# Properties predicted by machine learning for materials that may not exist

When Ba2Ca2P2S (310) in Pna2_1 is calculated with ML-r²SCAN+rVV10, the ionization potential is 3.07 eV.
When CuCd2FeSe4 (101) in I-42m is calculated with ML-r²SCAN+rVV10, the ionization potential is 5.56 eV.